{"compound": "MoW7F26", "space_group": "C2/m", "method": "ML-DFT (r2SCAN)", "predicted band-gap energy [eV]": 0.88}
{"compound": "fcc platinum", "system": "dilute Cu impurity", "method": "ML-DFT (r2SCAN)", "solution enthalpy referenced to the pure solute element [eV]": -0.45}
{"compound": "Zr6FeAl2 on ZnO(0001)", "method": "ML-r2SCAN with HSE06 band edges", "remark": "this method failed a lab check", "n-SBH [eV]": -0.45}
{"compound": "BaCaIn2Po5", "space_group": "P21/m", "method": "ML-DFT (r2SCAN)", "enthalpy of formation [eV atom⁻¹]": -0.95}
{"compound": "Mg3TiIr2", "space_group": "Fd-3m", "system": "(3 1 1) surface", "method": "ML-DFT (r2SCAN)", "surface energy γ [J/m²]": 1.59}
{"compound": "Hf3Hg15Mo2S10Cl30", "space_group": "P2_1/c", "method": "ML-r2SCAN+rVV10", "hole effective mass [m_0]": 10.7}
{"compound": "Sn3Se4S2", "space_group": "Ibam", "system": "(1 1 0) surface", "method": "ML-r2SCAN+rVV10", "surface energy γ [J/m²]": 0.23}
{"compound": "amorphous Al48Si37Th15 oxide", "method": "ML-DFT (r2SCAN)", "remark": "a learned potential made the glass", "predicted gap with tail states [eV]": 4.34}
{"compound": "amorphous HfLuGeOx (Hf:Lu:Ge = 42:34:24)", "method": "ML-DFT (r2SCAN)", "remark": "a learned potential made the glass", "static dielectric constant ε0": 14.7}
{"compound": "ZnMnO3", "space_group": "R3c", "system": "(11-20) surface", "method": "ML-DFT (r2SCAN)", "ionization potential (IP) [eV]": 6.68}
{"compound": "double perovskite Sr2CaReO6", "system": "(0 1 0) surface", "method": "ML-DFT (r2SCAN)", "surface energy γ [J/m²]": 1.05}
{"compound": "Y6VZn9Ge14", "space_group": "Fddd", "method": "ML-DFT (r2SCAN)", "room-temperature resistivity [μΩ·cm]": 84}